Machine-learning estimates, not calculations

ML-predicted r2SCAN+rVV10 predicts that Pm-3m TmTl(111) on I4/m Ti5Se4(110) has an interface separation energy of 1.42 J/m2.